Task: estimate the ML-r2SCAN+rVV10 and r2SCAN result for Al2GaS5 in Aea2.
Answer: strongest infrared line wavenumber 396 cm-1

Task: estimate the ML-r2SCAN+rVV10 and r2SCAN result for MgGa2S4 in P4/n.
Answer: strongest infrared line wavenumber 314 cm-1

Q: What does ML-r2SCAN+rVV10 and r2SCAN give for Sr2Ag2SeSF2 in P4/nmm, #129?
A: The strongest infrared line wavenumber is 205 cm-1.

Task: estimate the ML-r2SCAN meta-GGA result for Sr2HfSnO6 in P21/c, #14.
Answer: strongest infrared line wavenumber 436 cm-1

Task: estimate the ML-r2SCAN and HSE06 result for CsNa2CoO2 in I4/mmm, #139.
Answer: strongest infrared line wavenumber 721 cm-1

Q: What does ML-r2SCAN+U and HSE06 give for Ca3Ti7Mn6O27 in C2, #5?
A: The strongest infrared line wavenumber is 453 cm-1.

Q: What does ML-r2SCAN meta-GGA give for RaInAg2AuS4 in P-4m2, #115?
A: The strongest infrared line wavenumber is 241 cm-1.

Task: estimate the ML-r2SCAN meta-GGA result for RbGaP4O12 in C2/m, #12.
Answer: strongest infrared line wavenumber 1008 cm-1

Q: What does ML-r2SCAN meta-GGA give for Rb6RuF12 in Pm?
A: The strongest infrared line wavenumber is 538 cm-1.

Task: estimate the ML-r2SCAN+U and HSE06 result for MnB2S4O16 in P21/c, #14.
Answer: strongest infrared line wavenumber 1041 cm-1

Q: What does ML-r2SCAN meta-GGA give for CaInSiN3 in P21?
A: The strongest infrared line wavenumber is 775 cm-1.

Q: What does ML-r2SCAN meta-GGA give for zirconium(IV) carbonate in P31c, #159?
A: The strongest infrared line wavenumber is 1407 cm-1.